> what's the room-temperature ML-estimated volume per atom of CeMgF6 (P4_2/m)?
14.37 Å³/atom
Near room temperature, the ML-estimated atomic volume Ω of Na6S2BrO8F is 14.78 Å^3.